Surrogate-model predictions

Task: estimate the ML-HSE06 result for an interstitial H atom in the first coordination shell of the Cu_i defect in theta-Al2O3 (remark: shallow levels aren't counted).
Answer: +3/+2 level below the conduction band minimum 5.1 eV

Q: What does ML-HSE06 give for an empty N lattice site directly beside the Fe_Al substitutional defect in wurtzite AlN (remark: shallow levels aren't counted)?
A: The ε(+1/0) above the valence band maximum is 2.17 eV.

Q: What does ML-HSE06 give for a nearest-neighbor pair of a H_i interstitial and carbon on the germanium site in quartz-type GeO2 (remark: shallow levels aren't counted)?
A: The +1/-1 thermodynamic level (from VBM) is 4.52 eV.

Task: estimate the surrogate HSE06 result for one Ca atom in place of a host Sn atom next to a single In atom replacing Sn in rutile SnO2.
Answer: fixed-charge binding energy for Ca_Sn(0) + In_Sn(-1) → Ca_Sn–In_Sn(-1) 0.51 eV

Task: estimate the ML-HSE06 result for W on the Zr site beside Nb replacing a Zr atom in monoclinic ZrO2.
Answer: Fermi-level-dependent binding energy at the conduction band's bottom -0.08 eV

Q: What does ML-estimated HSE06 give for the Fe_Si-P_Si complex in beta-Si3N4 in P63/m (remark: shallow levels aren't counted)?
A: The 0/-1 ionization level above the VBM is 3.15 eV.

Task: estimate the ML-HSE06 result for the nearest-neighbour configuration of one W atom in place of a host Hf atom and an extra Hf atom between lattice sites in m-HfO2.
Answer: neutral binding energy 2.14 eV

Q: What does estimated HSE06 give for one Ga atom in place of a host O atom directly beside an interstitial Ni atom in wurtzite BeO?
A: The binding energy (attraction positive) for Ga_O(+3) + Ni_i(+2) → Ga_O–Ni_i(+5) is -2.03 eV.

Task: estimate the ML-predicted r2SCAN result for the Bi interstitial, q = +3 in bulk hexagonal BN.
Answer: migration barrier 0.72 eV

Task: estimate the estimated HSE06 result for the Cu vacancy as a nearest neighbour of interstitial Fe in cuprite (Cu2O).
Answer: energy gain upon v_Cu(-1) + Fe_i(+1) → v_Cu–Fe_i(0) 1.89 eV

Q: What does surrogate HSE06 give for mobile interstitial Sn, q = +2 in bixbyite Sc2O3?
A: The migration barrier is 1.66 eV.

Task: estimate the estimated HSE06 result for a nearest-neighbor pair of yttrium on the germanium site and gallium in place of one germanium atom in germanium.
Answer: binding energy (positive if they attract) (Fermi level at the conduction band's bottom) -0.49 eV

Q: What does ML-predicted HSE06 give for Ti at a Hf site next to a C_i interstitial in HfZrO4 in Pc (an ordered alloy)?
A: The neutral-state association energy is 0.89 eV.

Q: What does surrogate HSE06 give for the nearest-neighbour pair of an extra Cl atom between lattice sites and Se occupying one O site in zircon-type HfSiO4 (remark: shallow levels aren't counted)?
A: The charge transition level (-1/-3) below the conduction band minimum is 0.3 eV.

Task: estimate the ML-predicted HSE06 result for the N_i defect with substitutional Br on the Si site as its nearest neighbour in 4H-SiC.
Answer: binding energy (positive if they attract) (Br_Si(+2) + N_i(0) → Br_Si–N_i(+2)) 1.73 eV

Task: estimate the ML-r2SCAN result for interstitially diffusing Cr in charge state 0 in Y3Al5O12 in Ia-3d (garnet).
Answer: migration barrier 0.72 eV

Task: estimate the surrogate HSE06 result for a nearest-neighbor pair of a Mg_Si substitution and a Be_Si substitution in α-quartz SiO2.
Answer: binding energy (positive if they attract) (Be_Si(-1) + Mg_Si(-1) → Be_Si–Mg_Si(-2)) 0.88 eV

Task: estimate the estimated HSE06 result for the P_C substitutional defect immediately neighbouring the Cu interstitial in C in Fd-3m.
Answer: binding energy for E_F pinned at the conduction band's bottom 1.67 eV

Q: What does estimated HSE06 give for a nearest-neighbor pair of interstitial nitrogen and sodium replacing a titanium atom in tetragonal SrTiO3 in I4/mcm (remark: shallow levels aren't counted)?
A: The -3/-4 charge-state transition energy above the VBM is 2.39 eV.

Q: What does ML-predicted HSE06 give for the Zr_Y-Ni_i complex in cubic Y2O3?
A: The fixed-charge binding energy (q = 0) is 0.5 eV.

Q: What does ML-estimated HSE06 give for the C_P-In_P pair in cubic InP in F-43m?
A: The binding energy with the Fermi level at the valence band's top is 1 eV.

Task: estimate the ML-HSE06 result for a nearest-neighbor pair of Mg at a Mo site and substitutional Be on the Mo sublattice in 2H-MoS2 in P63/mmc.
Answer: reaction energy gain for Be_Mo(-1) + Mg_Mo(-1) → Be_Mo–Mg_Mo(-2) 0.88 eV

Task: estimate the ML-HSE06 result for K on the Ti sublattice adjacent to Sb substituting for Ti in anatase TiO2.
Answer: binding energy at E_F = mid-gap 0.33 eV

Q: What does surrogate HSE06 give for substitutional As on the O site directly beside Sr at a site normally held by La in A-type La2O3 (remark: shallow levels aren't counted)?
A: The +2/0 charge-state transition energy above the VBM is 2.32 eV.